Machine-learning estimates, not calculations

Compound  Method  Remark  Work of separation [J/m²]
P63/mmc Mg(0001) on Pna21 ZnGeN2(100)  ML-r2SCAN+rVV10  this method failed a lab check: work of separation  2.09
HfS3(001)/RbLaO2(10-14) stack  ML-r2SCAN+rVV10  -  0.49
V3Ge(110)/PbZrO3(100) stack  ML-r2SCAN+rVV10  this method failed a lab check: work of separation  2.62
Hf3Al3C5(0001)/NaErS2(10-14) stack  ML-r2SCAN+rVV10  this method failed a lab check: work of separation  1.38
Co2FeGa(100)/tetragonal PbTiO3(100) stack  ML-r2SCAN+rVV10  this method failed a lab check: work of separation  2.45
Ca2ZnN2(001)/cubic SrZrO3(100) stack  ML-r2SCAN+rVV10  -  1.63
P63/mmc Ru(10-10) on P63/mmc Zr(10-10)  ML-r2SCAN+rVV10  -  5.51
ZnSe(110)/InP(100) stack  ML-r2SCAN+rVV10  -  0.69
Cu(111)/Pa(101) stack  ML-r2SCAN+rVV10  -  3.43
Fm-3m Rh(111) on I4/mmm CaO2(001)  ML-r2SCAN+rVV10  this method failed a lab check: work of separation  3.78
Al(111) on a HfSiO4(100) (zircon structure) substrate  ML-r2SCAN+rVV10  this method failed a lab check: a work of adhesion's change between two substrates  0.77
Pm-3m VTc(110) on Pnma Na2S5(011)  ML-r2SCAN+rVV10  this method failed a lab check: work of separation  2.77
Ru(0001)/V3Ge(100) stack  ML-r2SCAN+rVV10  -  5.23
HfGe2(010)/Fe4N(111) stack  ML-r2SCAN+rVV10  -  3.89
I-42d CdSnAs2(101) on P63/mmc InGaO3(10-10)  ML-r2SCAN+rVV10  -  0.54
Ir(100)/BaB2Se6(001) stack  ML-r2SCAN+rVV10  this method failed a lab check: work of separation  1.96
Pnma NiGe(011) on P63/mmc Er(10-11)  ML-r2SCAN+rVV10  -  3.44
CuAu(001)/CsPbCl3(100) stack  ML-r2SCAN+rVV10  this method failed a lab check: work of separation  0.84
Pm-3m YPt3(100) on Pm-3m ScPd3(110)  ML-r2SCAN+rVV10  -  4.2
BaMg2Sb2(10-11)/LuVO4(100) stack  ML-r2SCAN+rVV10  -  0.59
YScO3(110)/TlF(100) stack  ML-r2SCAN+rVV10  -  0.65
Ti6O(0001)/YF3(010) stack  ML-r2SCAN+rVV10  this method failed a lab check: work of separation  1.05
Pd(111)/InSb(110) stack  ML-r2SCAN+rVV10  this method failed a lab check: work of separation  2.27
Tc(0001)/tetragonal BaTiO3(100) stack  ML-r2SCAN+rVV10  this method failed a lab check: work of separation  2.29
TiB2(10-11)/Hf2S(0001) stack  ML-r2SCAN+rVV10  -  4.22
NiSi(011)/CdP2(010) stack  ML-r2SCAN+rVV10  this method failed a lab check: work of separation  1.11
WSe2(0001)/RbAgO(110) stack  ML-r2SCAN+rVV10  -  0.38
Ta2AlC(0001)/LaGaO3(110) stack  ML-r2SCAN+rVV10  this method failed a lab check: work of separation  2.62
ZnGa2O4(100)/Sr2Ta2O7(010) stack  ML-r2SCAN+rVV10  -  0.91
F-43m InP(110) on F-43m LiZnN(110)  ML-r2SCAN+rVV10  -  0.98
Pm-3m TiIr3(111) on F-43m Li2AgSb(110)  ML-r2SCAN+rVV10  this method failed a lab check: work of separation  2.53
YbHg(100)/FeSi(110) stack  ML-r2SCAN+rVV10  this method failed a lab check: work of separation  2.8